Crystal, Theory, Remark, Unrelaxed work of separation [J/m2]
"W3Al/a-HfO2, with 2 interfacial O atoms per nm²", ML-DFT (r2SCAN), a learned potential made the glass, 3.08
Zr3Sc/a-ZrO2, ML-DFT (r2SCAN), a learned potential made the glass, 4.40
CrHf on amorphous HfO2, ML-DFT (r2SCAN), a learned potential made the glass, 3.68
crystalline V3NbN4/a-ZrO2, ML-DFT (r2SCAN), a learned potential made the glass, 1.94
Mg3Co on amorphous HfO2, ML-DFT (r2SCAN), a learned potential made the glass, 1.80
Ti3Mo/a-Al2O3, ML-DFT (r2SCAN), a learned potential made the glass, 3.70
Ti3Y/a-Al2O3, ML-DFT (r2SCAN), a learned potential made the glass, 3.92
crystalline Ti3Mo/a-ZrO2, ML-DFT (r2SCAN), a learned potential made the glass, 4.48
"AlSb/a-ZrO2, with 4.5 interfacial O atoms per nm²", ML-DFT (r2SCAN), a learned potential made the glass, 3.15
crystalline YZrN2/a-ZrO2, ML-DFT (r2SCAN), a learned potential made the glass, 2.64
MoSr/a-SiO2, ML-DFT (r2SCAN), a learned potential made the glass, 2.55
TiTa on amorphous Al2O3, ML-DFT (r2SCAN), a learned potential made the glass, 3.68